Estimates for ideal, clean interfaces

Im-3m Mo(110) on P-3m1 La2O2S(01-11) was studied in ML-estimated r2SCAN+rVV10 (remark: this method failed a lab check: work of separation), where its interfacial work of separation equals 1.43 J/m^2.

Within ML-estimated r2SCAN+rVV10, PaIr3(100) deposited on monoclinic Al2O3(100) (remark: this method failed a lab check: work of separation) is found to have an interfacial work of separation of 0.97 J/m^2.

Ni3Si(110) deposited on UO3(110) was studied in ML-estimated r2SCAN+rVV10 (remark: this method failed a lab check: work of separation), where its interfacial work of separation equals 2.05 J/m^2.

Within ML-estimated r2SCAN+rVV10, ZrSi2(021) deposited on SiS2(110) (remark: this method failed a lab check: work of separation) is found to have an interfacial work of separation of 0.28 J/m^2.

W2C(101) deposited on RbDyO2(0001) was studied in ML-estimated r2SCAN+rVV10 (remark: this method failed a lab check: work of separation), where its interfacial work of separation equals 0.56 J/m^2.

Within ML-estimated r2SCAN+rVV10, P-4m2 Ga2AsP(100) [zincblende (110)] on Fm-3m Rb2Se(110) is found to have an interfacial work of separation of 0.71 J/m^2.

Within ML-estimated r2SCAN+rVV10, Pnma ZrPtGe(001) on P6/mmm NbAu2(11-20) is found to have an interfacial work of separation of 3.35 J/m^2.

Within ML-estimated r2SCAN+rVV10, P41212 TeO2(100) on P-3m1 AgScSe2(10-12) is found to have an interfacial work of separation of 0.65 J/m^2.

Bi2TeO6(110) deposited on AgInS2(110) was studied in ML-estimated r2SCAN+rVV10, where its interfacial work of separation equals 1 J/m^2.

Within ML-estimated r2SCAN+rVV10, Nb3Se4(11-20) deposited on CdAs2O6(10-10) (remark: this method failed a lab check: work of separation) is found to have an interfacial work of separation of 1.46 J/m^2.

LaCu2(0001) deposited on trigonal GeO2(10-10) was studied in ML-estimated r2SCAN+rVV10 (remark: this method failed a lab check: work of separation), where its interfacial work of separation equals 3.77 J/m^2.

ScSe(100) deposited on TbMg(100) was studied in ML-estimated r2SCAN+rVV10, where its interfacial work of separation equals 2.01 J/m^2.